Estimates, from a fitted model

For each compound: ML-estimated formation enthalpy [eV/atom]; ML-estimated bulk modulus [GPa]; ML-estimated hardness [gigapascals]; ML-estimated thermal conductivity [W/(m K)]
CaI2(H2O)2, -1.34 19.0 1.0 1.26
Ni2As, -0.29 165 3.3 13.7
SiTe4Zr, -0.63 26.7 2.3 1.18
AlYbF6 (R-3), -4.04 30.3 5.2 3.27
InCsSbTe2S6, -0.48 17.9 1.1 0.53
ErHoI6, -1.58 15.3 0.79 0.67
ZrMg, -0.04 63 1.3 26.0
YOBr, -3.31 42.9 2.9 3.88